Machine-learning estimates, not calculations

Compound; Space group; Case; Functional; Rate-limiting migration barrier [eV]
BeO; P63mc; Fe migration by the interstitial mechanism, wurtzite, charge +1; ML-predicted r2SCAN; 1.11
TaN; P-6m2; Zn_N with a neighbouring V_N, WC-type; ML-estimated r2SCAN; 4.91